# Properties predicted by machine learning for real and hypothetical materials (not calculations)

Calculations on ZnCdS₂ (P1, No. 1) with ML-PBEsol yield a formation enthalpy of -0.70 eV/atom.
Calculations on the Al₀.₄₃₇₅In₀.₅₆₂₅P/In₀.₄₃₇₅Al₀.₁₂₅Ga₀.₄₃₇₅P interface, pseudomorphic on GaAs(110) with ML-HSE06 + SOC (remark: this method failed a lab check) yield a CBM of In₀.₄₃₇₅Al₀.₁₂₅Ga₀.₄₃₇₅P relative to In₀.₅₆₂₅Al₀.₄₃₇₅P of 0.14 eV.
With an ML model of an optimally tuned hybrid with spin-orbit coupling, we obtain for PrSCl (P4/nmm, No. 129) (remark: 4f levels left out) a predicted band gap of 2.96 eV.
Calculations on LiGdSn (P6₃mc, No. 186) with ML-r2SCAN yield a formation enthalpy of -0.71 eV/atom.
With ML-r2SCAN, we obtain for the (001) surface of Sr3Mg3Sc4B2O15 (P1) (from the bulk band edges) an E_vac − E_VBM of 5.02 eV.
Calculations on amorphous Si₀.₈₃Ba₀.₁₇O₀.₃₅N₀.₉₉ with ML-r²SCAN+rVV10 (remark: a learned potential made the glass) yield a density ρ of 3.49 g/cc.
Calculations on C on Se's site in BaAg2GeSeS3 (P1) with ML-DD-RSH-CAM (remark: further charges may be stable) yield a (0/1-) acceptor level above the valence band of 0.51 eV.
With ML-r2SCAN, we obtain for the Zr₈Ru₂N₅ (212) surface (P4/mmm, No. 123) a work function φ of 3.14 eV.
Calculations on Tb(0001) (P6₃/mmc) on HfS₂(0001) (P3̄m1) with ML-r²SCAN+rVV10 with HSE06 band edges (remark: this method failed a lab check; 4f levels left out) yield an electron Schottky barrier of 0.23 eV.
With ML-r2SCAN, we obtain for the Sr₄IrO₆ (112̄0) surface (R3̄c, No. 167) an E_vac − E_VBM of 2.32 eV.
With ML-r2SCAN, we obtain for the AlGa₂H₃S₆ (010) surface (P2₁, No. 4) an E_vac − E_VBM of 6.54 eV.
Calculations on C₁₅H₁₈BrNO₄S (P2₁, No. 4) with ML-r²SCAN+rVV10 (remark: without LO-TO splitting) yield a highest-frequency Γ mode without LO–TO splitting of 3191 cm^-1.
Calculations on a Se-on-Zn antisite in Zr₃Zn₂Se₈ (C2/m, No. 12) (growth conditions most conducive to defect formation) with ML-r²SCAN+rVV10 with HSE06 band edges (remark: further charges may be stable) yield a defect formation energy at mid-gap of 1.20 eV.
With ML-r2SCAN, we obtain for the (110) surface of CsGaTe2 (I4/mcm) an E_vac − E_VBM of 3.04 eV.
Calculations on amorphous Al₀.₅₃Si₀.₃₇La₀.₁O₁.₁N₀.₃₉ with ML-r2SCAN (remark: a learned potential made the glass) yield an energy of formation (E_form) of -2.58 eV/atom.
Calculations on PaMnAlPt5 (Fm-3m) with ML-r2SCAN yield an incompressibility of 193 GPa.